Values estimated by a neural network for materials that may not exist.

## Li4CaO (100) (P4/nmm, #129)
ML-BEEF-vdW, on RPBE's structures results
BEEF-vdW-computed energy of adsorption for CO: -1.17 eV

## Sr2MoO5 (001) (Pnma, #62), from the bulk band edges
ML-hybrid DFT (HSE06) results
ionization potential (IP): 5.06 eV

## Cs8Cu16AuV7Se32 (P1, #1)
ML-hybrid DFT (HSE06) results
predicted band gap Eg: 1.02 eV

## Sr6Al2Bi (Immm)
ML-DFT (r2SCAN) results
plasma frequency ωp: 1.57 eV

## BaLaAg4Pt2 (P2, #3)
ML-DFT (r2SCAN) results
predicted band gap Eg: 0.00 eV

## rhodium(111) deposited on CrB-structured tantalum monoboride (111)
ML-r²SCAN+rVV10 results
remark: this method failed a lab check
ideal work of separation: 5.32 J m⁻²

## RaAl(BO3)F2 (P63/m, #176), calculated at 300 K
ML-DFT (r2SCAN) results
isotopically pure lattice thermal conductivity: 2.95 W/m·K

## Ni(001) on V2C(111) (ζ-Fe2N structure)
ML-r²SCAN+rVV10 results
remark: this method failed a lab check
ideal work of separation: 4.30 J m⁻²